Estimates, from a fitted model

# ML-estimated band gap [eV]; ML-estimated volume per atom [Å³]; ML-estimated static relative permittivity; ML-estimated room-temperature thermal conductivity [W/(m K)]; ML-estimated bulk modulus [GPa]
Mo0.05S2W0.95 is 2.1 17.74 11.2 98 57
Pb0.29Sn0.71Se is 0.31 27.4 183 0.99 48
Sb5S5Br is 1.5 26.4 61 0.87 25
AuEuKSe4Sn is 1.5 28.3 12.8 0.63 28
LiNaO is 4.9 11.00 9.3 6.3 62
Sb1.98Bi0.02S3 is 1.7 24.4 83 1.11 28
Bi0.16Lu1.84O3 is 4.6 14.01 16.5 3.62 150
Eu3Ge2Tl2Se8 (I-43d) is 1.7 28.7 15.0 0.69 30